Approximate values from a learned model for known or invented materials.

Q: What does ML-r²SCAN give for Sc2Mo3 [I4/mmm]?
A: The ΔE_f is 0.06 eV/atom.

Task: estimate the ML-r2SCAN+rVV10 result for Ni(111) on NiGe(111) (MnP structure) (remark: this method failed a lab check).
Answer: interfacial cleavage energy 3.34 J/m²

Q: What does ML-r2SCAN+U give for the (110) surface of NaBiPd2F8 [I422]?
A: The valence band maximum below the vacuum level is 6.65 eV.

Q: What does ML-r²SCAN give for CsGeBi [C2221]?
A: The ΔE_f is -0.29 eV/atom.

Task: estimate the ML-r2SCAN+rVV10 result for amorphous Se-Ge-Sb (27 at.% Ge and 15 at.% Sb, balance Se) (remark: a learned potential made the glass).
Answer: ΔE_form -0.17 eV/atom

Task: estimate the ML-r2SCAN+rVV10 result for TiAl(101) on ZrC(110) (rock salt structure) (remark: this method failed a lab check).
Answer: interfacial cleavage energy 4.28 J/m²

Task: estimate the ML-r2SCAN with HSE06 band edges result for Ta5B6 on GaN(0001) (remark: this method failed a lab check).
Answer: electron barrier height 1.22 eV

Task: estimate the ML-r²SCAN result for K2HfF6 [P-3m1].
Answer: electron effective mass m* 0.78 m₀

Task: estimate the ML-RPBE result for the (20-21) face of LaPd2Ag3 [P6/mmm].
Answer: E_ads of COOH (RPBE) -1.00 eV

Task: estimate the ML-r2SCAN+rVV10 result for P3H6C9Cl4 [Pmm2].
Answer: ΔE_f -0.14 eV/atom

Q: What does ML-r2SCAN+rVV10 give for amorphous Hf72Y25Ta3 oxide (remark: a learned potential made the glass)?
A: The ΔE_form is -3.76 eV/atom.

Task: estimate the ML-r2SCAN+rVV10 on a learned potential's paths result for Eu migration by the vacancy mechanism in EuIn2P2 [P63/mmc] (path: the easiest).
Answer: E_m 2.00 eV

Task: estimate the ML-HSE06 + spin-orbit coupling result for AlAs0.75Sb0.25/In0.5625Al0.4375As on InP(001) (remark: this method failed a lab check).
Answer: ΔE_v (AlAs0.75Sb0.25 relative to In0.5625Al0.4375As) 0.08 eV

Task: estimate the ML-HSE06 result for KBiTi2O6 [I4cm].
Answer: predicted VBM–CBM gap 3.93 eV

Q: What does ML-r²SCAN give for the (100) surface of Pb2ScIn3S8 [P21/c]?
A: The valence band maximum below the vacuum level is 5.80 eV.

Q: What does ML-r2SCAN+rVV10 give for amorphous Se-As-Sb (26 at.% As and 9 at.% Sb, balance Se) (remark: a learned potential made the glass)?
A: The ΔE_form is -0.05 eV/atom.

Q: What does ML-r2SCAN+rVV10 give for amorphous zirconium niobium oxide (Zr0.51Nb0.49O2.245) (remark: a learned potential made the glass)?
A: The elastic modulus is 104 GPa.

Task: estimate the ML-r2SCAN with HSE06 band edges result for a Ti_B center in As3ZnBS7 [P63] (remark: further charges may be stable).
Answer: transition level ε(1+/0) measured from the VBM 1.44 eV

Task: estimate the ML-r²SCAN result for Fe6Co5TeMo6 [P3m1].
Answer: intraband plasma frequency 2.09 eV

Task: estimate the ML-HSE06 result for Bi5Te2SN3 [P2/m].
Answer: static dielectric constant ε_0 109

Task: estimate the ML-r²SCAN result for a neutral O vacancy in KAsO3 [Pm-3m] (O-rich).
Answer: energy of formation 1.07 eV

Task: estimate the ML-r²SCAN result for a Be/SiGe (001) Schottky junction.
Answer: interface energy 1.65 J/m²

Q: What does ML-r2SCAN+rVV10 give for amorphous As-Ba (21 at.% Ba, balance As) (remark: a learned potential made the glass)?
A: The density is 5.00 g/cm^3.

Task: estimate the ML-r²SCAN result for the (110) face of AgMg2AlS4 [Pmn21].
Answer: valence band maximum below the vacuum level 6.20 eV